crystal & space group & method & remark & result \\
\hline
CuZnCoF6 & C2/c, no. 15 & ML-r2SCAN+U and HSE06 & - & electronic dielectric constant 2.4 \\
a-Zr0.63La0.18Bi0.13Hf0.06O1.845 & - & ML-r2SCAN+rVV10 & a learned potential made the glass & formation energy relative to the pure elements -3.4 eV/atom \\
KCr5Se4S4 & Fdd2, no. 43 & ML-r2SCAN+rVV10 & - & mean linear CTE at 300 K 12 ppm/°C \\
a-Si0.48La0.23Ta0.21Ti0.08O1.99 & - & ML-r2SCAN & a learned potential made the glass & energy of formation (E_form) -3.1 eV/atom \\
NaK2PO4 & Cm, no. 8 & ML-r2SCAN & - & shear modulus G 20 GPa \\
CaIn4C5 & Cmmm & ML-r2SCAN & - & predicted band gap Eg 0.0 eV \\
LaScP2Se8 & P21 & ML-r2SCAN+rVV10 & without LO-TO splitting & highest Γ-point phonon frequency 482 cm⁻¹ \\
a-Ga42Se33Si15Te10 & - & an ML model of a learned potential & - & mass density ρm 4.5 g cm⁻³ \\
Ta2Cr3Rh4 & P21/c & ML-r2SCAN & - & bulk modulus K 200 GPa \\
AlGaAs (Al fraction 0.0625)/CdMgS (Cd fraction 0.4375) interface, coherently strained to (001)-oriented GaAs & - & ML-HSE06+SOC & this method failed a lab check & band offset VBM(Al0.0625Ga0.9375As) − VBM(Cd0.4375Mg0.5625S) 2.0 eV \\
La0.5Bi0.5ScO3/KTa0.75Nb0.25O3 interface, coherently strained to (001)-oriented SrTiO3 & - & an ML model of a dielectric-dependent hybrid+SOC & this method failed a lab check & band offset CBM(KTa0.75Nb0.25O3) − CBM(La0.5Bi0.5ScO3) -1.3 eV \\
LuRhO3 & P63cm, no. 185 & ML-r2SCAN+rVV10 & without LO-TO splitting & highest Γ-point phonon frequency 675 cm⁻¹ \\